SrRuPd2B (space group P4/mmm) by ML-r²SCAN => Debye temp. 335 K
Ba3Rh4Zn4 (space group Immm, No. 71) by ML-r²SCAN => energy of the lowest-lying plasmon 9 eV